Machine-learning estimates, not calculations

At the ML-predicted r²SCAN+rVV10 level, a TaO₂(100)/Co₂AlSi₂(011̄1) stack shows a work of separation per unit area of 1.3 J/m².